β-Al0.75Ga1.25O3/β-Al0.25In0.25Ga1.5O3 on β-In0.5Ga1.5O3(001) | an ML model of a dielectric-dependent hybrid with spin–orbit coupling (remark: this method failed a lab check) | valence band offset ΔE$_{v}$ (positive if lower in β-Al$_{0.25}$In$_{0.25}$Ga$_{1.5}$O$_{3}$): -0.01 eV
MgZn6Ga2 (Immm), (123) surface | ML-r2SCAN | surface energy σ: 0.65 J/m²
monoclinic CuGe$_{2}$N$_{4}$H$_{3}$ (P2$_{1}$/c, monoclinic) | ML-HSE06 | estimated VBM–CBM gap: 2.92 eV
orthorhombic BiBeO(PO$_{4}$) (P2$_{1}$2$_{1}$2, orthorhombic) | ML-GW (G₀W₀@r2SCAN) | estimated VBM–CBM gap: 5.98 eV
TiPtAl (R3m), Al and Pt on each other's sites, charge: 0 | ML-r2SCAN | energy required to interchange two atoms on nearby lattice sites: 1.51 eV
monoclinic ZrGe$_{2}$O$_{6}$ (C2/c, monoclinic) | ML-r2SCAN | static dielectric constant: 9.5
Ag(001)–PbWO$_{4}$(001) interface | ML-r2SCAN+rVV10 with HSE06 band edges | n-type Schottky barrier: 1.09 eV
cubic Cs$_{2}$CdGe$_{4}$ (F$\bar{4}$3m, cubic) | ML-r2SCAN | bulk modulus B$_{0}$: 25.2 GPa